ML estimates.

Q: What does ML-r²SCAN give for Ca3Pd12Si (space group P4/mmm)?
A: The estimated E_gap is 0.00 eV.